{"formula": "Lu2SiO5 (10-1)", "sg": "#15", "case": "from the bulk band edges", "xc": "ML-HSE06 hybrid DFT", "EA [eV]": 1.96}
{"formula": "TlNbO4", "sg": "C2/c", "case": "(201) surface, from the bulk band edges", "xc": "ML-r2SCAN meta-GGA", "EA [eV]": 5.43}
{"formula": "ScB4PO10 (010)", "sg": "#2", "case": "from the bulk band edges", "xc": "ML-r2SCAN meta-GGA", "EA [eV]": 3.02}
{"formula": "Gd2MoO5 (001)", "sg": "#12", "case": "from the bulk band edges", "xc": "ML-r2SCAN+rVV10", "EA [eV]": 3.93}
{"formula": "BeGaSbS (01-18)", "sg": "#160", "case": "from the bulk band edges", "xc": "ML-HSE06 hybrid DFT", "EA [eV]": 3.74}
{"formula": "In4SiS4 (110)", "sg": "#205", "case": "from the bulk band edges", "xc": "ML-r2SCAN meta-GGA", "EA [eV]": 4.30}
{"formula": "MnPdPbF6 (110)", "sg": "#140", "case": "from the bulk band edges", "xc": "ML-r2SCAN meta-GGA", "EA [eV]": 4.63}
{"formula": "Nd2Mo3O12", "sg": "Pba2", "case": "(100) surface, from the bulk band edges", "xc": "ML-r2SCAN meta-GGA", "remark": "4f levels left out", "EA [eV]": 4.21}
{"formula": "SrTi2O5 (100)", "sg": "#5", "case": "from the bulk band edges", "xc": "ML-HSE06 hybrid DFT", "EA [eV]": 3.75}
{"formula": "RaP2 (101)", "sg": "#96", "case": "from the bulk band edges", "xc": "ML-HSE06 hybrid DFT", "EA [eV]": 2.16}
{"formula": "Sr2MgBi2", "sg": "Cmc21", "case": "(110) surface, from the bulk band edges", "xc": "ML-r2SCAN+rVV10", "EA [eV]": 2.44}
{"formula": "InTaF6 (11-1)", "sg": "#1", "case": "from the bulk band edges", "xc": "ML-HSE06 hybrid DFT", "EA [eV]": 2.99}